Surrogate-model predictions

* Ta2Se(001) deposited on RuAl2(001): ML-predicted r2SCAN+rVV10 (remark: this method failed a lab check: work of separation) work of separation 0.77 J m-2
* PtSi(101) deposited on VTc(110): ML-predicted r2SCAN+rVV10 work of separation 3.87 J m-2
* MnPt(101) deposited on PbCl2(101): ML-predicted r2SCAN+rVV10 (remark: this method failed a lab check: work of separation) work of separation 0.75 J m-2
* P6/mmm MgB2(0001) on Fm-3m HfN(100): ML-predicted r2SCAN+rVV10 work of separation 3.87 J m-2
* Zn2SnO4(010) [spinel (110)] deposited on LaYO3(100): ML-predicted r2SCAN+rVV10 work of separation 2.2 J m-2
* Fm-3m Ir(111) on R-3c Ni3C(10-14): ML-predicted r2SCAN+rVV10 work of separation 4.41 J m-2
* Pa(110) deposited on Zr3O(0001): ML-predicted r2SCAN+rVV10 work of separation 3.71 J m-2
* TbAs(100) deposited on TiSi2(001) (Fddd): ML-predicted r2SCAN+rVV10 work of separation 1.56 J m-2
* tetragonal MoO2(101) deposited on B6O(01-12): ML-predicted r2SCAN+rVV10 (remark: this method failed a lab check: work of separation) work of separation 3.81 J m-2
* Im-3m Na(100) on Fd-3m MgRh2O4(100): ML-predicted r2SCAN+rVV10 (remark: this method failed a lab check: work of separation) work of separation 3.06 J m-2
* Zn(0001) on Ti-terminated Ti2GaC(0001): ML-predicted r2SCAN+rVV10 (remark: this method has passed no lab check, and failed one on pairs that react) work of separation 3.52 J m-2
* ZrSi2(010) deposited on PtGe(001): ML-predicted r2SCAN+rVV10 work of separation 2.87 J m-2
* MgB2(10-11) deposited on CaCd2Sb2(01-11): ML-predicted r2SCAN+rVV10 (remark: this method failed a lab check: work of separation) work of separation 1.16 J m-2
* Pb(111) on InTaO4(010): ML-predicted r2SCAN+rVV10 (remark: this method failed a lab check: a work of adhesion's change between two substrates) work of separation 0.67 J m-2
* LaGa2(10-11) deposited on ZnO(10-10): ML-predicted r2SCAN+rVV10 (remark: this method failed a lab check: work of separation) work of separation 1.58 J m-2
* Cu(001) on MgTiO3(0001): ML-predicted r2SCAN+rVV10 (remark: this method failed a lab check: a work of adhesion's change between two substrates) work of separation 0.89 J m-2
* P21/m TaSe3(10-2) on Pm-3m YAg(110): ML-predicted r2SCAN+rVV10 work of separation 1.96 J m-2
* PtSe2(0001) deposited on Bi2Ru2O7(111): ML-predicted r2SCAN+rVV10 work of separation 0.87 J m-2
* Hf2S(10-12) deposited on CdSiAs2(110): ML-predicted r2SCAN+rVV10 (remark: this method failed a lab check: work of separation) work of separation 2.69 J m-2
* Ga(010) on BaF2(111) (fluorite structure): ML-predicted r2SCAN+rVV10 (remark: this method failed a lab check: a work of adhesion's change between two substrates) work of separation 0.42 J m-2
* YH2(111) deposited on SrSi6N8(110): ML-predicted r2SCAN+rVV10 (remark: this method failed a lab check: work of separation) work of separation 2.22 J m-2
* P4/mmm BaNb4O6(100) on P63/mmc Hf2S(0001): ML-predicted r2SCAN+rVV10 work of separation 3.47 J m-2
* TiW(111) [bcc (111)] deposited on Al(110): ML-predicted r2SCAN+rVV10 work of separation 4.35 J m-2
* Cmcm KCuO2(010) on I-42d ZnCN2(110): ML-predicted r2SCAN+rVV10 work of separation 0.27 J m-2
* Zn(0001) on LiTaO3(10−10): ML-predicted r2SCAN+rVV10 (remark: this method failed a lab check: a work of adhesion's change between two substrates) work of separation 0.55 J m-2
* MnTe(0001) deposited on Rb2TeCl6(111): ML-predicted r2SCAN+rVV10 work of separation 0.19 J m-2
* R-3m Y2C(0001) on P21/m ZrS3(001): ML-predicted r2SCAN+rVV10 (remark: this method failed a lab check: work of separation) work of separation 2.86 J m-2
* Nb2B3(010) deposited on Pd(110): ML-predicted r2SCAN+rVV10 work of separation 4.79 J m-2
* Pd4S(100) deposited on Pd3Te2(021): ML-predicted r2SCAN+rVV10 work of separation 2.47 J m-2
* Nb(110) deposited on KHoS2(10-14): ML-predicted r2SCAN+rVV10 (remark: this method failed a lab check: work of separation) work of separation 1.59 J m-2
* Sm(0001) deposited on Bi2Te3(0001): ML-predicted r2SCAN+rVV10 (remark: this method failed a lab check: work of separation) work of separation 1.63 J m-2
* MgF2(110) deposited on YNbO4(22-1): ML-predicted r2SCAN+rVV10 work of separation 0.89 J m-2